Approximate values: calculated results with some random noise added.

Next is an yttrium atom occupying an aluminum lattice site complexed with a carbon atom occupying a nitrogen lattice site in AlN (remark: C_N–Y_Al(+4) may not be converged; C_N(+4) may not be converged), where approximate PBE0 puts the E<sub>b</sub> (C<sub>N</sub><sup>••••</sup> + Y<sub>Al</sub><sup>×</sup> → (C<sub>N</sub>–Y<sub>Al</sub>)<sup>••••</sup>, positive means attraction) at 1.49 eV.
Modelling migration of the hafnium interstitial in hexagonal La<sub>2</sub>O<sub>3</sub> (+2 charge state, unpaired electrons: 2) (remark: The lowest form's or the saddle's largest moves, in the smaller cell and then in HSE06, add up to over 0.8 Å, so HSE06's value is less sure) with approximate r²SCAN, one finds that the energy barrier for migration within the (0 0 1) plane is 2.25 eV.
Approximate r²SCAN+rVV10 with HSE06 band edges puts the barrier height for holes going from the bottom layer to the top layer for PtSTe on WS2 (remark: this method failed a lab check: barrier for holes) at about -1.15 eV.
Result for migration of the molybdenum interstitial in hexagonal La<sub>2</sub>O<sub>3</sub> (+6 charge state), approximate r²SCAN level, three-dimensional diffusion barrier (upper limit): about 3.12 eV.
Q: What is the approximate r²SCAN rigid work of separation for largely disordered Pb<sub>3</sub>Be on top of a-ZrO<sub>2</sub>, with 4.5 interfacial O atoms per nm² (remark: a learned potential made the glass)? A: about 3.0 J m-2.
With the approximate HSE06 + spin-orbit coupling functional, the segregation energy with respect to a bulk site for substitutional P on Si site 1 (2 Ge and 2 Si neighbors) in layer 2 of the a-Ti<sub>0.62</sub>(Si,Ge)0.38/Si<sub>0.5</sub>Ge<sub>0.5</sub> interface (sample 1) works out to about -0.8 eV.
We report the approximate HSE partitioning energy (bulk Ge minus bulk Si) for In replacing Ge or Si at the interface between Ge and the Si(110) substrate (areal density 1.59 × 10¹⁴ cm⁻²) as -0.34 eV.
